compound  space group  functional  remark  estimated E$_{g}$ [eV]
TiGeWO$_{6}$  P$\bar{6}$2m  ML-HSE06  -  1.67
Cs$_{2}$GeF$_{4}$  P2$_{1}$/m  ML-HSE06  -  5.59
InCu$_{3}$S$_{4}$  C2  ML-HSE06  -  0.00
Ni$_{3}$Li$_{3}$Na$_{2}$K$_{2}$O$_{8}$  P1  ML-G0W0 with spin-orbit coupling  -  2.55
Cu$_{4}$Nd$_{4}$SbAs$_{3}$S$_{4}$  P6$_{3}$mc  ML-HSE06  4f levels left out  0.39
Nd3AgGe3SeS8  No. 173  an ML model of an optimally tuned hybrid  4f levels left out  2.74
NaEr2CuW4O16  No. 1  ML-HSE06  4f levels left out  2.67
CrGdI$_{6}$  C2  ML-HSE06  -  2.03
V$_{2}$ZnBi$_{2}$S$_{9}$  Cmc2$_{1}$  ML-HSE06  -  1.09
PuKH$_{2}$Br$_{8}$  Pmmn  ML-HSE06  -  1.59
Ba$_{2}$GeV$_{2}$O$_{9}$  P6$_{3}$/mmc  ML-HSE06  -  4.53
Al$_{2}$Mg$_{2}$Po$_{5}$  C2  ML-HSE06  -  1.60
N$_{15}$H$_{18}$O$_{2}$  P$\bar{1}$  ML-HSE06  -  3.79
Sr2AuZrP  P21/m  ML-HSE06  -  0.00
TlCsBr$_{2}$  R$\bar{3}$m  ML-HSE06  -  4.12
K$_{6}$OBr$_{4}$  R$\bar{3}$c  ML-HSE06  -  3.07
MnAs$_{4}$O$_{12}$  P1  ML-HSE06  -  3.19
MgScLuGeO6  R-3  ML-HSE06  -  6.37
NaHg4As3  P4/mmm  ML-GW (G₀W₀@HSE06)  -  0.12
SiPSe  P2$_{1}$  ML-DD-r²SCANH with spin-orbit coupling  -  2.85
Ba3RaSr2Te2O12  C2/m  ML-G0W0 with spin-orbit coupling  -  5.70
HfSiF8  Pnma  ML-evGW0  -  11.26
NiRu3Pt4  C2/m  ML-HSE06  -  0.00
MoTl$_{4}$ScLiO$_{7}$  P$\bar{1}$  ML-HSE06  -  2.38
LaAg$_{15}$Al$_{7}$B$_{8}$O$_{32}$H  P1  ML-HSE06  -  2.30
Ce$_{4}$GeCr$_{8}$  R3  ML-HSE06  -  0.00
RuGd$_{7}$I$_{12}$  I$\bar{4}$m2  ML-G0W0 with spin-orbit coupling  -  0.86
WTi$_{3}$Bi$_{6}$O$_{18}$  P1  ML-HSE06  -  3.53
AuGaSiO5  Cm  ML-HSE06  -  3.28
Mo2S3F  Pmn21  ML-HSE06  -  0.43
TiLi$_{2}$S$_{3}$  C2/c  ML-HSE06  -  1.58
ordered MgSe$_{0.875}$Te$_{0.125}$  F$\bar{4}$3m  ML-HSE06  -  3.10